Surrogate-model predictions

When phosphorus on the oxygen site paired with antimony on the aluminum site in corundum (Al2O3) is calculated with estimated HSE06 (remark: shallow levels aren't counted), the energy of the +2/+1 transition above the valence band top is 2.09 eV.

We ran ML-estimated r2SCAN on vacancy-assisted Cl on As sites (with V_As) in the +1 charge state in zinc-blende AlAs and found that its migration barrier is 2.59 eV.

When interstitial vanadium diffusion in diamond-cubic C (Fd-3m, No. 227) (q = +2) is calculated with ML-estimated r²SCAN, the migration barrier is 2.45 eV.

We ran ML-HSE06 on the Ag-on-In substitution as a nearest neighbour of a single Cl interstitial in CuAu-I ordered InGaAs2 (an ordered alloy) and found that its neutral-state association energy is 1.09 eV.

We ran ML-estimated HSE06 on an extra Mn atom between lattice sites and the Lu_Hf substitutional defect on neighbouring sites in polar orthorhombic HfO2 (Pca21) and found that its equilibrium binding energy at the host's own trapped hole's level is 0.72 eV.

When vacancy-assisted Se on O sites (with V_O) in the -2 charge state in bixbyite Sc2O3 is calculated with surrogate HSE06, the migration enthalpy is 3.54 eV.

We ran surrogate HSE06 on an O atom at an interstitial site beside substitutional In on the Si sublattice in 4H-SiC (P63mc) (remark: shallow levels aren't counted) and found that its ε(-1/-3) − E_V is 2.82 eV.

When the Ga_O-Co_i complex in α-quartz GeO2 (P3121) is calculated with ML-predicted HSE06, the binding energy in the neutral charge state is 3.73 eV.

We ran ML-estimated r2SCAN on Ge in interstitial configuration in the +4 charge state in YF3 (orthorhombic) and found that its diffusion barrier is 2.08 eV.

We ran estimated HSE06 on La on W's site next to Sr on W's site in bulk 2H-WS2 (remark: shallow levels aren't counted) and found that its depth of the 0/-1 level below the CBM is 1.01 eV.

We ran ML-predicted HSE06 on substitutional Sn on the Ga site next to interstitial Na in wurtzite GaN and found that its binding energy with the Fermi level at mid-gap is -0.45 eV.

When N on O's site next to Sn on La's site in hexagonal La2O3 is calculated with ML-estimated HSE06, the fixed-charge binding energy for N_O(+2) + Sn_La(+1) → N_O–Sn_La(+3) is 0.75 eV.